Estimates for ideal, clean interfaces

P6_3/mmc BN(0001) with a Fm-3m Rh(100) overlayer by surrogate r²SCAN+rVV10 (remark: this method failed a lab check: work of separation) → work of separation 0.8 J m⁻²
Fm-3m PtIn2(111) with a P6_3/mmc CuS(0001) overlayer by surrogate r²SCAN+rVV10 → work of separation 1.3 J m⁻²
interface between Bi(0001) and Ti-terminated Ti5Si3(0001) by surrogate r²SCAN+rVV10 (remark: this method has passed no lab check, and failed one on pairs that react) → work of separation 2 J m⁻²
P6_3/mmc Ru(0001) with a Pbcn Mo2C(101) overlayer by surrogate r²SCAN+rVV10 → work of separation 4.6 J m⁻²
I4/mmm Rb2HgO2(101) with an Ama2 Sr2SnS4(100) overlayer by surrogate r²SCAN+rVV10 → work of separation 0.7 J m⁻²
interface between Pb(001) and TaN-terminated ε-TaN-type TaN(0001) by surrogate r²SCAN+rVV10 (remark: this method has passed no lab check, and failed one on pairs that react) → work of separation 1.1 J m⁻²
P-3m1 SnS2(0001) with a Cmcm TlI(001) overlayer by surrogate r²SCAN+rVV10 → work of separation 0.3 J m⁻²
P2_1/c MoO2(100) with a Pm-3m ScAl3(111) overlayer by surrogate r²SCAN+rVV10 → work of separation 2.2 J m⁻²
P63/mmc Zr(10-10) on I4/mcm Hf2Si(101) by surrogate r²SCAN+rVV10 → work of separation 3.6 J m⁻²
R-3m NaInS2(10-14) with a F-43m YNiBi(110) overlayer by surrogate r²SCAN+rVV10 → work of separation 1 J m⁻²
P4/nmm PbBrF(001) on Fd-3m ZnGa2O4(100) by surrogate r²SCAN+rVV10 → work of separation 0.9 J m⁻²
Cmcm Zr3AlN(001) on Pm-3m BaMoO3(100) by surrogate r²SCAN+rVV10 → work of separation 3.3 J m⁻²